{"compound": "CuZn(110) on SiO2(110) (rutile structure)", "method": "ML-r2SCAN+rVV10", "remark": "this method failed a lab check", "interfacial work of separation [J/m2]": 0.77}
{"compound": "BaGa2Ge2O8", "space_group": "P21/c", "system": "vacant Ba site, at the chemical potential limit most favorable to the defect", "method": "ML-r2SCAN with HSE06 band edges", "remark": "further charges may be stable", "formation energy for EF in the middle of the band gap [eV]": 3.56}
{"compound": "C4H6HgN8", "space_group": "I41/a", "method": "ML-r2SCAN", "remark": "without LO-TO splitting", "highest Γ-point phonon frequency [1/cm]": 3397}
{"compound": "melt-quenched amorphous Si–C–N (17 at.% Si, 38 at.% C and 45 at.% N, ρ = 3.070 g/cm³)", "method": "ML-r2SCAN+rVV10", "remark": "a learned potential made the glass", "Young's modulus (Y) [GPa]": 340}
{"compound": "(20-1)-oriented Sc2GeO5 surface", "space_group": "C2/c", "method": "an ML model of the study of adsorption in HSE06 (starting from r2SCAN's structures)", "E_ads of OH (HSE06) [eV]": 1.92}
{"compound": "largely disordered TcPb on a-ZrO2", "method": "ML-r2SCAN", "remark": "a learned potential made the glass", "unrelaxed Wad [J/m2]": 0.49}
{"compound": "CrTiSe3", "space_group": "Pna21", "method": "ML-HSE06", "predicted band gap Eg [eV]": 0.46}
{"compound": "Si/a-Si0.8Pr0.2O1.9 interface", "method": "ML-r2SCAN with hybrid band edges", "remark": "a learned potential made the glass; this method failed a lab check; 4f levels left out", "electron tunneling barrier [eV]": 2.55}
{"compound": "NbAl3/GaAs(110) interface", "method": "ML-r2SCAN", "interfacial energy per unit area (γ_int) [J/m2]": 1.27}
{"compound": "TlHgTe3PS10", "space_group": "C2/c", "method": "ML-r2SCAN+rVV10", "predicted band gap Eg [eV]": 1.50}
{"compound": "SrYGa3O7", "space_group": "Cmm2", "method": "ML-r2SCAN+rVV10", "valence-band hole effective mass [mₑ]": 4.1}
{"compound": "K2Ga2W3TeO16", "space_group": "P2", "method": "ML-r2SCAN", "shear modulus G [GPa]": 45.7}
{"compound": "rhombohedral NaYS2(0001) covered by cubic CdTe(100)", "method": "ML-r2SCAN+rVV10 with HSE06 band edges", "band offset VBM(CdTe) − VBM(NaYS2) [eV]": 1.26}
{"compound": "CuGaTeSe", "space_group": "Cc", "system": "Li interstitial defect, at the chemical potential limit most favorable to the defect", "method": "ML-r2SCAN+rVV10 with HSE06 band edges", "remark": "further charges may be stable", "formation energy for EF in the middle of the band gap [eV]": 1.17}
{"compound": "Zr3TiMnO10", "space_group": "C2/c", "system": "Ti self-interstitial", "method": "ML-r2SCAN with HSE06 band edges", "remark": "further charges may be stable", "transition level ε(-/0) measured from the VBM [eV]": 3.15}
{"compound": "melt-quenched amorphous Nb0.81Zn0.1Hf0.09O2.31", "method": "ML-r2SCAN+rVV10", "remark": "a learned potential made the glass", "formation energy per atom [eV per atom]": -2.85}
{"compound": "Mg3Zn2Ge", "space_group": "P4/mmm", "method": "ML-r2SCAN", "unscreened plasma frequency [eV]": 8.64}
{"compound": "rhombohedral Ni3S2(10-11)/orthorhombic Ba5Sb4(100) stack", "method": "ML-r2SCAN+rVV10", "remark": "this method failed a lab check", "interfacial work of separation [J/m2]": 1.16}
{"compound": "monoclinic TaON(11-1) covered by orthorhombic Ca2Ge(100)", "method": "ML-r2SCAN+rVV10 with HSE06 band edges", "band offset VBM(Ca2Ge) − VBM(TaON) [eV]": 2.96}
{"compound": "amorphous Zn43Sn32Sb25 oxide", "method": "ML-r2SCAN+rVV10", "remark": "a learned potential made the glass", "material density [g/cm3]": 6.15}
{"compound": "Hf3Mg2Sc3Ti2Ge3", "space_group": "P1", "method": "ML-r2SCAN", "shear modulus G [GPa]": 55}
{"compound": "Mg2Ga4Si5O18", "space_group": "Cccm", "method": "ML-r2SCAN+U and HSE06", "low-frequency dielectric constant": 5.58}
{"compound": "hexagonal WN(0001)/cubic GeTe(110) interface", "method": "ML-r2SCAN+rVV10 with HSE06 band edges", "remark": "this method failed a lab check", "electron Schottky barrier [eV]": 0.23}
{"compound": "BeAu/SiGe(110) interface", "method": "ML-r2SCAN with HSE06 band edges", "remark": "this method failed a lab check", "electron Schottky barrier [eV]": 0.82}
{"compound": "Ba2Co2PaO6", "space_group": "R-3m", "method": "ML-r2SCAN+U and HSE06", "optical dielectric constant": 4.24}
{"compound": "Pm-3m SrMg(111) on I41/amd BaCu2S2(100)", "method": "ML-r2SCAN+rVV10 with HSE06 band edges", "remark": "this method failed a lab check", "electron Schottky barrier [eV]": 0.25}
{"compound": "melt-quenched amorphous Ga0.37Ge0.3As0.33", "method": "ML-r2SCAN+rVV10", "remark": "a learned potential made the glass", "material density [g/cm3]": 5.29}
{"compound": "hexagonal Cr2AlC(0001)/trigonal CaZn2As2(0001) interface, lattice match 2", "method": "ML-r2SCAN+rVV10 with HSE06 band edges", "remark": "this method failed a lab check", "electron Schottky barrier [eV]": 0.50}
{"compound": "Ti3Au/β-Ga2O3(100) interface", "method": "ML-r2SCAN with HSE06 band edges", "remark": "this method failed a lab check", "electron Schottky barrier [eV]": 0.04}
{"compound": "Dy3Mg4Zn27Tc2", "space_group": "P63/mmc", "system": "(10-10) surface", "method": "ML-r2SCAN", "workfunction [eV]": 3.98}
{"compound": "Sr3Ti on a-HfO2", "method": "ML-r2SCAN", "remark": "a learned potential made the glass", "unrelaxed Wad [J/m2]": 2.84}
{"compound": "largely disordered TiZr on a-HfO2", "method": "ML-r2SCAN", "remark": "a learned potential made the glass; this method failed a lab check", "gate electrode EWF [eV]": 3.58}